Surrogate-model predictions

crystal & functional & remark & work of separation W$_{sep}$ [J/m2] \\
\hline
MAX-phase Zr$_2$InN(0001)/hexagonal TaS$_2$(0001) interface & estimated r2SCAN+rVV10 & - & 4.2 \\
tetragonal SrGa$_4$(103)/orthorhombic BaCeO$_3$(010) interface & estimated r2SCAN+rVV10 & this method failed a lab check: work of separation & 1.13 \\
cubic Co$_2$MnGa(110)/rutile RuO$_2$(100) interface & estimated r2SCAN+rVV10 & - & 3.05 \\
Fe(110) on Al2O3(100) (β-gallia structure) & estimated r2SCAN+rVV10 & this method failed a lab check: a work of adhesion's change between two substrates & 1.01 \\